{"compound": "LiGaAs2O7", "space_group": "C2", "system": "(22-1) surface", "method": "ML-PBEsol", "ionization potential [eV]": 7.6}
{"compound": "Bi4V2O11", "space_group": "Cm", "system": "(111) surface", "method": "ML-r2SCAN+U+rVV10", "ionization potential [eV]": 6.3}
{"compound": "H3B3O6", "space_group": "Pnma", "system": "(010) surface", "method": "ML-r2SCAN+rVV10", "ionization potential [eV]": 8.1}
{"compound": "Ba2As6O11", "space_group": "P1", "system": "(101) slab", "method": "ML-r2SCAN+rVV10", "ionization potential [eV]": 5.6}